Estimates for ideal, clean interfaces

ML-r²SCAN+rVV10 gives HfGe₂(010) on YRh₂(100) a work of separation of 3.64 J/m^2.